About these data: all values are estimated by a machine-learned model of the named method and are neither calculated nor measured. Some random noise has been added.

Based on estimated HSE06, the binding energy (separated minus paired, all defects neutral) for Al2O3 (R-3c) with Cl at a site normally held by O sitting right next to Y on the Al sublattice is estimated at 0.7 eV.
For one Sb atom in place of a host C atom with Bi substituting for Si as its nearest neighbour in SiC (P63mc), the neutral-state binding energy expected from estimated HSE06 is -0.04 eV.
With exchange and correlation described by estimated HSE06, the binding energy (drop in energy from two distant neutral defects to one neutral pair) for vanadium on the Ti sublattice and an empty O lattice site on neighbouring sites in SrTiO3 is 0.6 eV.
For an adsorbed Cr atom taken up by an empty W lattice site in monolayer WS2, the defect binding energy (pair and separate parts all uncharged, positive means bound) at the estimated HSE06 level of theory is about 6.93 eV.
With the estimated HSE06 functional, the defect-pair binding energy for the 1NN complex of the S-on-O substitution with the O vacancy in orthorhombic Si2N2O (remark: all defects neutral) works out to about 0.3 eV.
